Estimated by a model fitted to DFT

Compound & Symmetry & System & Functional & Remark & Result \\
\hline
aluminum arsenide (AlAs) & - & nearest-neighbor La_{Al}–Hf_{Al} pair & surrogate HSE06 & shallow levels aren't counted & transition level above valence band (+1/0) 1.94 eV \\
monoclinic HfO2 & P21/c & Fe on Hf's site next to Mn on Hf's site & ML-predicted HSE06 & - & binding energy (positive if they attract) (Fe_Hf(-1) + Mn_Hf(-2) → Fe_Hf–Mn_Hf(-3)) -0.23 eV \\
rhombohedral lithium tantalate & R3c, #161 & interstitial Ru diffusion, 4+ charge state & ML-estimated r2SCAN & - & migration barrier 3.17 eV \\
SiC & F-43m & Nb migration by the interstitial mechanism, 3C, charge +1 & surrogate HSE06 & - & migration barrier 1.81 eV \\
anatase TiO2 & I41/amd & Al on Ti's site next to Br on O's site & ML-predicted HSE06 & - & binding energy (positive if they attract) (Al_Ti(+1) + Br_O(+3) → Al_Ti–Br_O(+4)) 1.02 eV \\
monoclinic IGZO (InGaZnO4) & P2/m, #10 & nearest-neighbor Zn_{Ga}–Be_{Zn} pair, an ordered alloy & ML-predicted HSE06 & - & binding energy (positive if they attract) (Fermi level at the valence band's top) 0.2 eV \\
gallium antimonide (GaSb) & - & nearest-neighbor W_{Ga}–Ta_{Ga} pair & estimated HSE06 & - & binding energy (positive if they attract) (between neutral defects) 0.11 eV \\
indium phosphide (InP) & - & nearest-neighbor Be_{i}–Si_{In} pair & ML-predicted HSE06 & - & binding energy (positive if they attract) (Si_In(+1) + Be_i(0) → Si_In–Be_i(+1)) 0.48 eV \\
baddeleyite (zirconia) & - & nearest-neighbor Si_{O}–Cl_{O} pair & ML-estimated HSE06 & shallow levels aren't counted & transition level below conduction band (-1/-2) 0.11 eV \\
magnesium oxide (MgO) & - & Cu–vacancy pair moving on the Mg sublattice, 3- charge state & ML-predicted HSE06 & - & migration barrier 1.77 eV \\
low quartz (silica) & - & nearest-neighbor K_{i}–Re_{Si} pair & surrogate HSE06 & - & binding energy (positive if they attract) (Re_Si(+1) + K_i(+1) → Re_Si–K_i(+2)) -0.74 eV \\
CuAu-I ordered InGaAs2 & P-4m2, #115 & nearest-neighbor Zr_{Ga}–Ca_{Ga} pair, an ordered alloy & ML-estimated HSE06 & - & binding energy (positive if they attract) (between neutral defects) 0.89 eV \\
gallium nitride (GaN) & - & nearest-neighbor Y_{Ga}–Cd_{Ga} pair & estimated HSE06 & shallow levels aren't counted & transition level below conduction band (+1/0) 3.19 eV \\
wurtzite beryllium oxide & - & nearest-neighbor Be_{i}–Ta_{Be} pair & ML-estimated HSE06 & shallow levels aren't counted & transition level above valence band (+5/+4) 2.25 eV \\
2H-molybdenum disulfide & P6_3/mmc, #194 & nearest-neighbor Ta_{Mo}–Sc_{Mo} pair & surrogate HSE06 & - & binding energy (positive if they attract) (Sc_Mo(-1) + Ta_Mo(-1) + h⁺ → Sc_Mo–Ta_Mo(-1)) -0.11 eV \\
wurtzite ZnO & P63mc & Li on Zn's site next to P on O's site & ML-estimated HSE06 & shallow levels aren't counted & transition level above valence band (0/-1) 1.7 eV \\
wurtzite AlN & P63mc & As on N's site next to Mg on Al's site & ML-predicted HSE06 & - & binding energy (positive if they attract) (between neutral defects) 1.48 eV \\
c-boron nitride & - & nearest-neighbor Na_{i}–Ag_{B} pair & ML-HSE06 & shallow levels aren't counted & transition level above valence band (0/-1) 1.8 eV \\
Si2N2O & Cmc21 & S on N's site next to Ti on Si's site & ML-estimated HSE06 & shallow levels aren't counted & transition level above valence band (-1/-2) 6.22 eV \\
rock salt titanium carbide & Fm-3m, #225 & Ge–vacancy pair moving on the C sublattice & ML-estimated r2SCAN & - & migration barrier 4.82 eV \\
tungstenite (tungsten disulfide) & P6_3/mmc, #194 & nearest-neighbor Si_{S}–C_{S} pair & ML-predicted HSE06 & shallow levels aren't counted & transition level below conduction band (-1/-2) 0.24 eV \\
zircon-type ZrSiO4 & I4_1/amd, #141 & Ga–vacancy pair moving on the O sublattice, 1+ charge state & surrogate HSE06 & - & migration barrier 3.08 eV \\
rhombohedral yttrium oxyfluoride & R-3m, #166 & interstitial Se diffusion, 2+ charge state & ML-r2SCAN & - & migration barrier 1.51 eV \\
bixbyite yttrium oxide & Ia-3, #206 & P–vacancy pair moving on the O sublattice, 1+ charge state & ML-predicted HSE06 & - & migration barrier 2.16 eV \\
diamond (carbon) & - & nearest-neighbor Cu_{i}–As_{C} pair & ML-HSE06 & - & binding energy (positive if they attract) (As_C(+1) + Cu_i(0) → As_C–Cu_i(+1)) 0.18 eV \\
rhombohedral lanthanum aluminate & - & nearest-neighbor Hf_{Al}–B_{La} pair & ML-predicted HSE06 & - & binding energy (positive if they attract) (B_La(+2) + Hf_Al(+1) → B_La–Hf_Al(+3)) 0.3 eV \\
α-quartz germanium dioxide & - & nearest-neighbor Li_{i}–Cr_{i} pair & ML-predicted HSE06 & shallow levels aren't counted & transition level above valence band (+3/+2) 2.41 eV \\
theta-alumina & - & nearest-neighbor Be_{i}–Li_{Al} pair & estimated HSE06 & shallow levels aren't counted & transition level above valence band (+1/0) 0.58 eV \\
bixbyite In2O3 & Ia-3 & Ca on In's site next to interstitial O & ML-HSE06 & - & binding energy (positive if they attract) (between neutral defects) 1.51 eV \\
silicon (Si) & - & nearest-neighbor Fe_{i}–V_{Si} pair & ML-predicted HSE06 & - & binding energy (positive if they attract) (between neutral defects) 2.13 eV \\
CdTe & F-43m & Si migration by the interstitial mechanism, zinc-blende, charge +4 & ML-r2SCAN & - & migration barrier 1.27 eV \\
CaF2 & Fm-3m & Hf migration by the interstitial mechanism, fluorite-type, charge +4 & ML-r2SCAN & - & migration barrier 2.94 eV \\